Rough figures, taken from calculations and perturbed at random.

Turning to Sn for Si in plane 5 (site 3, with 4 Si as neighbours) at a contact of amorphous Ni0.50Si0.50 on Si, sample 4, the approximate HSE06 + SOC segregation energy from the bulk amounts to about 0.4 eV.
For Ga_Si at the a-Ti0.50Si0.50/Si interface (wide sample 3, layer 2, site 6, nearest neighbors: 2 Ti, 4 Si), the segregation energy from the bulk expected from approximate HSE06 + SOC is about -1.17 eV.
If you need the segregation energy from the bulk for P for Si in plane 2 (site 2, with 1 Co and 4 Si as neighbours) at a contact of amorphous Co0.50Si0.50 on Si, sample 1, approximate r²SCAN (VASP, relaxed) gives about -1.03 eV.
Density functional theory with approximate r²SCAN (VASP, relaxed) puts the segregation energy from the bulk for the As dopant occupying Si site 3 in plane 1 of an amorphous Ti0.62Si0.38 contact to Si (4 Ti and 3 Si nearest neighbors, sample 2) at -0.8 eV.
Within the approximate r²SCAN (VASP, relaxed, spin orbit: False) approximation, the segregation energy from the bulk for Sb_Ge at film site 20 of the a-Ti0.50(Si,Ge)0.50/Si0.5Ge0.5 contact (wide sample 6, neighbors: 7 Ti, 1 Ge, 1 Si) takes the value about -0.3 eV.
Estimated segregation energy from the bulk for Sb substituting for Si in plane 4 (site 1, 4 Si neighbors) at the a-Mo0.33Si0.67/Si interface, sample 2 (approximate r²SCAN (VASP, relaxed)): -0.84 eV.
Within the approximate r²SCAN (Ansatz, on VASP's structure) approximation, the segregation energy from the bulk for the Ga dopant occupying Si site 1 in layer 1 of an amorphous Ti0.50(Si,Ge)0.50 contact to Si0.5Ge0.5 (2 Ge and 2 Si nearest neighbors, sample 13) takes the value -0.6 eV.
The value we adopt for the approximate HSE06 + SOC segregation energy from the bulk of the P dopant occupying Si site 3 in plane 1 of an amorphous Ti0.50Si0.50 contact to Si (6 Ti and 2 Si nearest neighbors, sample 11) is -1.2 eV.
This section concerns the P dopant occupying Si site 4 in plane 1 of an amorphous Ni0.50Si0.50 contact to Si (1 Ni and 4 Si nearest neighbors, sample 3), whose segregation energy from the bulk in approximate r²SCAN (Ansatz, on VASP's structure) is about -0.66 eV.
The segregation energy from the bulk for an amorphous Ti0.50Si0.50 contact on Si (sample 10) with Se in place of the Si atom at site 4 in the film (adjacent to 5 Ti and 2 Si), according to approximate r²SCAN (VASP, relaxed), is -1.69 eV.
